Calculated results with some random noise added

compound; space group; case; method; remark; result
tetragonal strontium titanium oxide; I4/mcm; Mg_Ti-F_O associate; approximate HSE06; "sensitive to the host's soft mode; the perfect host can distort, which the reference lacks"; binding energy (positive if they attract) (F_O(+1) + Mg_Ti(-2) → F_O–Mg_Ti(-1)) -0.05 eV
alpha-aluminium oxide; R-3c; Zn_Al-F_O associate; approximate HSE06; -; binding energy (positive if they attract) (F_O(+1) + Zn_Al(-1) → F_O–Zn_Al(0)) 0.85 eV
bixbyite indium sesquioxide; -; V_O defect; approximate HSE06; at or just beyond a band edge in HSE06; transition level above valence band (+1/0) 2.62 eV
Co (cobalt metal); P63/mmc; interstitial H diffusion, hcp; approximate r2SCAN; -; migration barrier (in all three dimensions) 0.57 eV
2H-aluminium nitride; -; Mg_Al-Mg_Al associate; approximate HSE06; -; binding energy (positive if they attract) (Mg_Al(0) + Mg_Al(0) + h⁺ → Mg_Al–Mg_Al(+1)) 0.21 eV
ordered Hf0.5Zr0.5O2; Pc; H_i-La_Zr associate, ordered alloy phase; approximate HSE06; "the host may rearrange around La_Zr–H_i(+2); the host may rearrange around La_Zr(+1)"; binding energy (positive if they attract) (La_Zr(+1) + H_i(+1) → La_Zr–H_i(+2)) -0.16 eV
Nb; Im-3m; Ta migration by the vacancy mechanism, bcc, on Nb's site, paired with a vacancy of Nb; approximate r2SCAN; -; migration barrier (in all three dimensions) 0.64 eV
hexagonal lanthanum(III) oxide; -; Sr_La-N_O associate; approximate HSE06; the host may rearrange around N_O–Sr_La(+1); transition level above valence band (+1/-1) 2.12 eV
ZrO2 (zirconium oxide); P21/c; interstitial Ta diffusion, monoclinic, doubly positive, unpaired electrons: 1; approximate r2SCAN; -; migration barrier (along [1 0 1]) 2.44 eV
GaP (gallium monophosphide); F-43m; interstitial Mn diffusion, zinc-blende, doubly positive, unpaired electrons: 5; approximate r2SCAN; -; migration barrier (in all three dimensions) 0.73 eV
wurtzite gallium mononitride; P63mc; Sc_Ga-Li_Ga associate; approximate HSE06; -; binding energy (positive if they attract) (Li_Ga(-2) + Sc_Ga(0) → Li_Ga–Sc_Ga(-2)) 0.14 eV
cubic indium monophosphide; F-43m; V_In-P_In associate; approximate HSE06; P_In–v_In can rearrange into a lower defect; transition level above valence band (0/-1) 0.42 eV
HfO2 (hafnium dioxide); Pca21; Sc_Hf-La_Hf associate; approximate HSE06; the host may rearrange around La_Hf–Sc_Hf(0); binding energy (positive if they attract) (between neutral defects) 0.93 eV
Si2N2O (disilicon dinitride oxide); Cmc21; V_O-C_N associate; approximate HSE06; at or just beyond a band edge in HSE06; transition level above valence band (-2/-3) 6.94 eV
beta-Si3N4; P63/m; B on Si's site next to P on Si's site; approximate HSE06; -; transition level above valence band (0/-2) 4.41 eV
h-BN; P63/mmc; Si on B's site next to Si on B's site; approximate HSE06; -; binding energy (positive if they attract) (Si_B(0) + Si_B(0) → Si_B–Si_B(0)) 1.34 eV